Predictions of a model fitted to DFT for real and hypothetical materials (not first-principles results):

[ML-r2SCAN with hybrid band edges] AlO0.6N0.6 deposited on InAs (remark: a learned potential made the glass; this method failed a lab check): conduction band offset ΔE_c (positive if lower in InAs) = 2.83 eV
[ML-r2SCAN with hybrid band edges] HfSiO4 deposited on SiGe3 (remark: a learned potential made the glass; this method failed a lab check): conduction band offset ΔE_c (positive if lower in SiGe3) = 3.01 eV
[ML-r2SCAN with hybrid band edges] Ga2Ge2O7 deposited on 4H-SiC (remark: a learned potential made the glass; this method failed a lab check): conduction band offset ΔE_c (positive if lower in 4H-SiC) = -0.53 eV
[ML-r2SCAN with hybrid band edges] amorphous Al1O0.33N0.78 on monolayer WS2 (remark: a learned potential made the glass; this method failed a lab check): conduction band offset ΔE_c (positive if lower in WS2) = 1.26 eV
[ML-r2SCAN with hybrid band edges] Ba0.6Zr0.4O1.4 deposited on GaN (remark: a learned potential made the glass; this method failed a lab check): conduction band offset ΔE_c (positive if lower in GaN) = 1.57 eV
[ML-r2SCAN with hybrid band edges] Si0.8Y0.2O1.9 deposited on WS2 monolayer (remark: a learned potential made the glass; this method failed a lab check): conduction band offset ΔE_c (positive if lower in WS2) = 2.47 eV
[ML-r2SCAN with hybrid band edges] MgZnO2 deposited on Ge7Sn (remark: a learned potential made the glass; this method failed a lab check): conduction band offset ΔE_c (positive if lower in Ge7Sn) = 1.51 eV
[ML-r2SCAN with hybrid band edges] ErBN2 deposited on 4H-SiC (remark: a learned potential made the glass; this method failed a lab check; 4f levels left out): conduction band offset ΔE_c (positive if lower in 4H-SiC) = 0.10 eV